Formula, Symmetry, Theory, Lowest plasma frequency [eV]
LaPd2Sb9, R-3m, ML-r2SCAN, 3.17
In10Si2Ge3Ru15, "P-31m, no. 162", ML-r2SCAN, 3.67